Output of a DFT surrogate for real and hypothetical materials (not calculations):

ML-r2SCAN predicts that the B_Si + Si_B antisite pair in Nb5Si3B (space group P63/mcm) (charge: 0) has an energy required to interchange two atoms on nearby lattice sites of 2.74 eV.
ML-r2SCAN predicts that the Al_Nb + Nb_Al antisite pair in Nb2AlC (space group R-3m) (charge: 0) has an energy required to interchange two atoms on nearby lattice sites of 2.22 eV.
ML-r2SCAN predicts that the Pd_Fe + Fe_Pd antisite pair in FePd7 (space group Fmmm) (charge: 0) has an energy required to interchange two atoms on nearby lattice sites of 0.14 eV.
ML-r²SCAN+rVV10 predicts that the Ni_Ta + Ta_Ni antisite pair in TaNi2Te2 (space group Pnma) (charge: 0) has an energy required to interchange two atoms on nearby lattice sites of 2.84 eV.
ML-r2SCAN predicts that the Pa_Os + Os_Pa antisite pair in PaOs2 (space group P63/mmc) (charge: 0) has an energy required to interchange two atoms on nearby lattice sites of 2.33 eV.
ML-r2SCAN predicts that the F_O + O_F antisite pair in Ge3(VO4)F3 (space group R3) (charge: 0) has an energy required to interchange two atoms on nearby lattice sites of 0.81 eV.
ML-r2SCAN gives Ba and Al on each other's sites in Ba6Al23 (space group Fm-3m) (charge: 0) an energy required to interchange two atoms on nearby lattice sites of 2.81 eV.
ML-r2SCAN predicts that the Ag_Pt + Pt_Ag antisite pair in ScAgPtIn (space group F-43m) (charge: 0) has an energy required to interchange two atoms on nearby lattice sites of 0.20 eV.
ML-r2SCAN gives B and Ru on each other's sites in URu2B6 (space group Immm) (charge: 0) an energy required to interchange two atoms on nearby lattice sites of 4.30 eV.
ML-r²SCAN+rVV10 gives Cr and Ta on each other's sites in Ta2Cr3AgSe12 (space group R-3m) (charge: 0) an energy required to interchange two atoms on nearby lattice sites of 0.21 eV.
ML-r²SCAN+U gives the Li_W + W_Li antisite pair in Li3NbMoWO11 (space group P21/m) (charge: 0) an energy required to interchange two atoms on nearby lattice sites of 2.44 eV.
ML-r2SCAN gives In and Cd on each other's sites in Cd2In2O5 (space group Ima2) (charge: 0) an energy required to interchange two atoms on nearby lattice sites of 0.15 eV.
ML-r2SCAN gives Cs and Cu on each other's sites in Cs2CuAl4Si2 (space group I4/mmm) (charge: 0) an energy required to interchange two atoms on nearby lattice sites of 3.97 eV.
ML-r2SCAN gives Sc and Ti on each other's sites in Sc2In3Ti6S16 (space group R3m) (charge: 0) an energy required to interchange two atoms on nearby lattice sites of -0.18 eV.
ML-r2SCAN gives Cr and Ta on each other's sites in TaCrBi (space group Pnma) (charge: 0) an energy required to interchange two atoms on nearby lattice sites of 0.97 eV.
ML-r2SCAN gives the In_Ga + Ga_In antisite pair in Ga3In (space group I4/mmm) (charge: 0) an energy required to interchange two atoms on nearby lattice sites of 0.02 eV.
ML-r2SCAN gives the Sr_Sc + Sc_Sr antisite pair in Sr3Sc4O9 (space group R3) (charge: 0) an energy required to interchange two atoms on nearby lattice sites of 1.90 eV.
ML-r2SCAN predicts that the Au_Ir + Ir_Au antisite pair in Y5IrAu4 (space group P4/mmm) (charge: 0) has an energy required to interchange two atoms on nearby lattice sites of 0.07 eV.
ML-r2SCAN gives Mg and Ta on each other's sites in Mg6TaO8 (space group Fm-3m) (charge: 0) an energy required to interchange two atoms on nearby lattice sites of 0.98 eV.
ML-r2SCAN gives P and Zn on each other's sites in ZnP2 (space group P21/c) (charge: 0) an energy required to interchange two atoms on nearby lattice sites of 2.67 eV.
ML-r2SCAN predicts that the Ba_Sr + Sr_Ba antisite pair in Ba6Sr2Ag (space group P-6m2) (charge: 0) has an energy required to interchange two atoms on nearby lattice sites of -0.09 eV.
ML-r2SCAN predicts that the Ca_In + In_Ca antisite pair in Ca3In2N4 (space group C2/c) (charge: 0) has an energy required to interchange two atoms on nearby lattice sites of 1.76 eV.
ML-r2SCAN gives the Al_Ni + Ni_Al antisite pair in NdNi2Al3 (space group P6/mmm) (charge: 0) an energy required to interchange two atoms on nearby lattice sites of 0.94 eV.
ML-r2SCAN predicts that the C_Ta + Ta_C antisite pair in Ta3BC2 (space group I4/mmm) (charge: 0) has an energy required to interchange two atoms on nearby lattice sites of 13.15 eV.
ML-r²SCAN+U predicts that the Sr_Mn + Mn_Sr antisite pair in cubic quadruple perovskite SrMn7O12 (charge: 0) has an energy required to interchange two atoms on nearby lattice sites of 3.67 eV.
ML-r2SCAN predicts that the Si_Ge + Ge_Si antisite pair in SrGeSi2O7 (space group Cmcm) (charge: 0) has an energy required to interchange two atoms on nearby lattice sites of 0.69 eV.
ML-r2SCAN predicts that the Ti_Au + Au_Ti antisite pair in TiTaNiAu (space group R3) (charge: 0) has an energy required to interchange two atoms on nearby lattice sites of 0.87 eV.
ML-r2SCAN gives Ga and Mg on each other's sites in Ca2LaMg3Ga3 (space group Pmmm) (charge: 0) an energy required to interchange two atoms on nearby lattice sites of 0.57 eV.
ML-r2SCAN predicts that the Fe_Pd + Pd_Fe antisite pair in PdFe5 (space group P6/mmm) (charge: 0) has an energy required to interchange two atoms on nearby lattice sites of 0.12 eV.
ML-r2SCAN predicts that the Co_Ir + Ir_Co antisite pair in Ti3Co2Ir3 (space group Pm-3m) (charge: 0) has an energy required to interchange two atoms on nearby lattice sites of -0.07 eV.
ML-r2SCAN predicts that the As_Ce + Ce_As antisite pair in ThCr2Si2-type CeNi2As2 (charge: 0) has an energy required to interchange two atoms on nearby lattice sites of 4.31 eV.
ML-r2SCAN gives Pt and Ge on each other's sites in Rb4SmGe3Pt5 (space group R-3) (charge: 0) an energy required to interchange two atoms on nearby lattice sites of 1.68 eV.